Machine-learning estimates, not calculations

According to ML-estimated r²SCAN+rVV10, Tm(10-10) deposited on Al(110) has an interfacial work of separation of 2.58 J/m^2.

At the ML-estimated r²SCAN+rVV10 level, Ir(001) bonded to C54-type TiSi2(001) (remark: this method has passed no lab check, and failed one on pairs that react) shows an interfacial work of separation of 5.56 J/m^2.

According to ML-estimated r²SCAN+rVV10, Ga(010) on NbN(110) (rock salt structure) (remark: this method has passed no lab check, and failed one on pairs that react) has an interfacial work of separation of 2.56 J/m^2.

According to ML-estimated r²SCAN+rVV10, Zr2Ni(101) deposited on Gd2BiO2(103) has an interfacial work of separation of 2.46 J/m^2.

At the ML-estimated r²SCAN+rVV10 level, YPd3(111) deposited on BiTaO4(010) (remark: this method failed a lab check: work of separation) shows an interfacial work of separation of 1.8 J/m^2.

At the ML-estimated r²SCAN+rVV10 level, P4/mmm FePt(100) on F-43m ZnS(100) (remark: this method failed a lab check: work of separation) shows an interfacial work of separation of 1.5 J/m^2.

According to ML-estimated r²SCAN+rVV10, P63/mmc TiSe(10-10) on F-43m CdTe(110) (remark: this method failed a lab check: work of separation) has an interfacial work of separation of 0.75 J/m^2.

According to ML-estimated r²SCAN+rVV10, Nb2C(100) deposited on CoB(001) has an interfacial work of separation of 5.48 J/m^2.

According to ML-estimated r²SCAN+rVV10, NbGa3(001) deposited on CaTiO3(100) (remark: this method failed a lab check: work of separation) has an interfacial work of separation of 1 J/m^2.

According to ML-estimated r²SCAN+rVV10, PdSb2(110) deposited on CuRhO2(10-14) (remark: this method failed a lab check: work of separation) has an interfacial work of separation of 1.88 J/m^2.

According to ML-estimated r²SCAN+rVV10, VNi3(101) deposited on Co2AlSi2(0001) has an interfacial work of separation of 4.54 J/m^2.

At the ML-estimated r²SCAN+rVV10 level, Pm-3m HoMg(110) on I4/mmm WSi2(001) shows an interfacial work of separation of 3.4 J/m^2.

At the ML-estimated r²SCAN+rVV10 level, C2/c YNbO4(22-1) on Pnma YCuS2(100) shows an interfacial work of separation of 1.11 J/m^2.

According to ML-estimated r²SCAN+rVV10, YTaO4(001) deposited on Cr2O3(01-12) has an interfacial work of separation of 2.38 J/m^2.

At the ML-estimated r²SCAN+rVV10 level, TbAs(100) deposited on YCuO2(11-20) (remark: this method failed a lab check: work of separation) shows an interfacial work of separation of 1.2 J/m^2.

At the ML-estimated r²SCAN+rVV10 level, Be(0001) on HfO2(210) (polar orthorhombic hafnia structure) (remark: this method failed a lab check: a work of adhesion's change between two substrates) shows an interfacial work of separation of 1.2 J/m^2.

According to ML-estimated r²SCAN+rVV10, P6/mmm TaB2(0001) on P6/mmm YbSi2(11-20) has an interfacial work of separation of 3.44 J/m^2.

At the ML-estimated r²SCAN+rVV10 level, Cu3Sn(100) deposited on TiSi2(010) [Fddd] shows an interfacial work of separation of 2.66 J/m^2.

According to ML-estimated r²SCAN+rVV10, B6O(0001) deposited on Na2S(111) has an interfacial work of separation of 0.42 J/m^2.

According to ML-estimated r²SCAN+rVV10, SiSe2(100) deposited on K2SiF6(111) has an interfacial work of separation of 0.13 J/m^2.

According to ML-estimated r²SCAN+rVV10, Pbcn W2C(101) on P63/mmc Mg(10-11) has an interfacial work of separation of 2.99 J/m^2.

At the ML-estimated r²SCAN+rVV10 level, PdTe2(0001) deposited on VB(010) shows an interfacial work of separation of 2.8 J/m^2.

At the ML-estimated r²SCAN+rVV10 level, PbSe(100) deposited on Na2PtO2(010) shows an interfacial work of separation of 0.75 J/m^2.

According to ML-estimated r²SCAN+rVV10, K(110) deposited on Ni2In3(01-11) has an interfacial work of separation of 1.01 J/m^2.

At the ML-estimated r²SCAN+rVV10 level, P-6m2 WN(0001) on Pnma CuSbS2(001) (remark: this method failed a lab check: work of separation) shows an interfacial work of separation of 2.87 J/m^2.

At the ML-estimated r²SCAN+rVV10 level, I4/m Ba2CaWO6(110) on F-43m GaAs(100) shows an interfacial work of separation of 1.51 J/m^2.

At the ML-estimated r²SCAN+rVV10 level, Imm2 Cu2SnTe3(101) on P63/mmc Cr2AlC(0001) shows an interfacial work of separation of 2.8 J/m^2.

At the ML-estimated r²SCAN+rVV10 level, YB2(10-11) deposited on HoHg(111) shows an interfacial work of separation of 2.32 J/m^2.

According to ML-estimated r²SCAN+rVV10, RuP2(010) deposited on SmSI(0001) has an interfacial work of separation of 0.25 J/m^2.

At the ML-estimated r²SCAN+rVV10 level, SrGa4(101) deposited on Cu2CdSnS4(001) (remark: this method failed a lab check: work of separation) shows an interfacial work of separation of 1.35 J/m^2.

According to ML-estimated r²SCAN+rVV10, P63/mmc PtSb(10-11) on Cmcm Zr3AlN(001) has an interfacial work of separation of 3.64 J/m^2.

At the ML-estimated r²SCAN+rVV10 level, TbHg(100) deposited on SrSn(010) shows an interfacial work of separation of 1.29 J/m^2.